## Cs2MnV2O6F2 (Cmm2, no. 35)
ML-DFT-HSE06 results
refractive index n: 1.75

## V4Zn3Ga3Rh2W2 (P4mm, no. 99)
ML-DFT-r2SCAN results
real part of the relative permittivity at 633 nm: 7.4

## K3Ca2Ac2TlBr16 (P-1)
ML-r2SCAN+rVV10 shifted to the HSE06 gap results
direct-transition absorption coefficient α(589 nm): 0.0 per μm

## Tl3CdHg2F9 (P-3m1, no. 164)
ML-r2SCAN shifted to the HSE06 gap results
long-wavelength index of refraction: 1.80

## Ti4SiO5 (C2/m)
ML-r2SCAN+U results
bare Drude plasma energy: 2.13 eV

## Ba6Ag5P (Immm, no. 71)
ML-DFT-r2SCAN results
σ_abs/V for a small spherical nanoparticle in water at λ = 700–1350 nm: 14.0 μm²/μm³

## CaRhAl (P4/nmm)
ML-DFT-r2SCAN results
reflectance at 650 nm: 63.0 %

## SbS2 (C2/c, no. 15), at 300 kelvin
ML-DFT-r2SCAN results
percentage contribution of four-phonon processes to the scattering of heat-carrying phonons: 12.2